# Output of a DFT surrogate for materials that may not exist (not simulated directly)

According to ML-r2SCAN+rVV10, Ag2BeSiTe4 [I-4] has a directionally averaged lattice thermal conductivity κ_l at 300 K for a monoisotopic composition (Peierls–Boltzmann equation, r2SCAN) of 1.50 W/(m·K).
According to ML-DFT (r2SCAN), O6RbSbW [No. 46] has a directionally averaged lattice thermal conductivity κ_l at 300 K for a monoisotopic composition (Peierls–Boltzmann equation, r2SCAN) of 2.23 W/(m·K).
At the ML-DFT (r2SCAN) level, BiInHf2O8 [Cm] (at 300 K) shows an isotopically pure lattice thermal conductivity of 6.6 W/(m·K).
At the ML-r2SCAN+rVV10 level, the rubidium sodium selenide RbNaSe [No. 129] (temperature: 300 K) shows an isotopically pure lattice thermal conductivity of 1.84 W/(m·K).
At the ML-r2SCAN+rVV10 level, Li2CdSiS4 [P-6] shows a directionally averaged lattice thermal conductivity κ_l at 300 K for a monoisotopic composition (Peierls–Boltzmann equation, r2SCAN) of 5.0 W/(m·K).
According to ML-DFT (r2SCAN), Ga2Na2P4Si [No. 113] has a directionally averaged lattice thermal conductivity κ_l at 300 K for a monoisotopic composition (Peierls–Boltzmann equation, r2SCAN) of 2.75 W/(m·K).
According to ML-DFT (r2SCAN), silver lanthanum double tungstate [No. 82] (temperature: 300 K) has an isotopically pure lattice thermal conductivity of 1.47 W/(m·K).
According to ML-DFT (r2SCAN), the scandium iridium oxide ScIrO4 [No. 13] (temperature: 300 K) has an isotopically pure lattice thermal conductivity of 11.5 W/(m·K).
At the ML-DFT (r2SCAN) level, the calcium zirconium oxide Ca2ZrO4 [No. 55] (temperature: 300 K) shows an isotopically pure lattice thermal conductivity of 8.8 W/(m·K).
According to ML-DFT (r2SCAN), the nickel tin bromide Ni3SnBr8 [No. 6] (temperature: 300) has a directionally averaged lattice thermal conductivity κ_l at 300 K for a monoisotopic composition (Peierls–Boltzmann equation, r2SCAN) of 1.13 W/(m·K).
At the ML-r2SCAN+rVV10 level, CuSiS3 [C2/m] (at 300 K) shows an isotopically pure lattice thermal conductivity of 9.1 W/(m·K).
According to ML-DFT (r2SCAN), the magnesium zinc cadmium oxide Mg8ZnCd3O12 [No. 62] (temperature: 300 K) has an isotopically pure lattice thermal conductivity of 8.1 W/(m·K).
According to ML-r2SCAN+rVV10, the barium aluminum gallium arsenide Ba9Al12GaAs19 [No. 4] (temperature: 300) has a directionally averaged lattice thermal conductivity κ_l at 300 K for a monoisotopic composition (Peierls–Boltzmann equation, r2SCAN) of 1.71 W/(m·K).
According to ML-DFT (r2SCAN), Bi3Fe2Ga3O12 [Ia-3d] (temperature: 300) has a directionally averaged lattice thermal conductivity κ_l at 300 K for a monoisotopic composition (Peierls–Boltzmann equation, r2SCAN) of 1.62 W/(m·K).
At the ML-r2SCAN+rVV10 level, the potassium manganese beryllium arsenide KMn4BeAs4 [No. 71] (temperature: 300) shows a directionally averaged lattice thermal conductivity κ_l at 300 K for a monoisotopic composition (Peierls–Boltzmann equation, r2SCAN) of 2.72 W/(m·K).
According to ML-DFT (r2SCAN), AlB3O9Y2 [No. 2] (temperature: 300) has a directionally averaged lattice thermal conductivity κ_l at 300 K for a monoisotopic composition (Peierls–Boltzmann equation, r2SCAN) of 7.0 W/(m·K).
At the ML-r2SCAN+rVV10 level, GeRb2Se3 [No. 2] (temperature: 300 K) shows an isotopically pure lattice thermal conductivity of 0.51 W/(m·K).
At the ML-DFT (r2SCAN) level, C6H4Ag2N4 [No. 14] shows a directionally averaged lattice thermal conductivity κ_l at 300 K for a monoisotopic composition (Peierls–Boltzmann equation, r2SCAN) of 1.35 W/(m·K).
According to ML-r2SCAN+U, the barium manganese niobium oxide Ba2MnNbO6 [No. 15] (temperature: 300 K) has an isotopically pure lattice thermal conductivity of 5.1 W/(m·K).
At the ML-DFT (r2SCAN) level, CsKSc2Se4 [P212121] (at 300 K) shows an isotopically pure lattice thermal conductivity of 1.01 W/(m·K).
At the ML-DFT (r2SCAN) level, barium cobaltate [No. 12] (temperature: 300) shows a directionally averaged lattice thermal conductivity κ_l at 300 K for a monoisotopic composition (Peierls–Boltzmann equation, r2SCAN) of 4.4 W/(m·K).
At the ML-DFT (r2SCAN) level, the silver titanium niobium oxide AgTiNbO5 [No. 11] (temperature: 300 K) shows an isotopically pure lattice thermal conductivity of 1.75 W/(m·K).
According to ML-r2SCAN+rVV10, silver antimony disulfide [No. 227] has a directionally averaged lattice thermal conductivity κ_l at 300 K for a monoisotopic composition (Peierls–Boltzmann equation, r2SCAN) of 0.78 W/(m·K).
At the ML-DFT (r2SCAN) level, the strontium ruthenium oxide Sr3Ru2O9 [No. 2] (temperature: 300 K) shows an isotopically pure lattice thermal conductivity of 1.30 W/(m·K).
At the ML-r2SCAN+rVV10 level, the rubidium silver antimonide Rb2AgSb [No. 63] (temperature: 300 K) shows an isotopically pure lattice thermal conductivity of 0.85 W/(m·K).
At the ML-r2SCAN+rVV10 level, the barium iron sulfide Ba5Fe4S11 [No. 31] shows a directionally averaged lattice thermal conductivity κ_l at 300 K for a monoisotopic composition (Peierls–Boltzmann equation, r2SCAN) of 0.81 W/(m·K).
According to ML-DFT (r2SCAN), KBaBiTeO6 [R3] (at 300 K) has an isotopically pure lattice thermal conductivity of 1.74 W/(m·K).
At the ML-r2SCAN+U level, LaCoO3 [Pnma] (at 300 K) shows an isotopically pure lattice thermal conductivity of 5.2 W/(m·K).
At the ML-r2SCAN+rVV10 level, LaSeCl [Pnma] (at 300 K) shows an isotopically pure lattice thermal conductivity of 2.55 W/(m·K).
At the ML-DFT (r2SCAN) level, BGeNaO4 [No. 82] (temperature: 300 K) shows an isotopically pure lattice thermal conductivity of 9.2 W/(m·K).
At the ML-r2SCAN+rVV10 level, the rubidium barium yttrium selenide RbBaYSe3 [No. 12] (temperature: 300) shows a directionally averaged lattice thermal conductivity κ_l at 300 K for a monoisotopic composition (Peierls–Boltzmann equation, r2SCAN) of 2.29 W/(m·K).
At the ML-r2SCAN+U level, the copper vanadium oxide Cu7V6O19 [No. 2] (temperature: 300 K) shows an isotopically pure lattice thermal conductivity of 1.74 W/(m·K).